Machine-learning estimates, not calculations

formula  symmetry  case  theory  remark  result
4H-SiC  P63mc  Al occupying one C site as a nearest neighbour of an interstitial N atom  ML-predicted HSE06  shallow levels aren't counted  transition level above valence band (+2/+1) 0.98 eV
polar orthorhombic HfO2  Pca21  Hf vacancy next to a Cu atom at an interstitial site  estimated HSE06  -  defect-pair binding energy for v_Hf(-1) + Cu_i(+2) → v_Hf–Cu_i(+1) 2.66 eV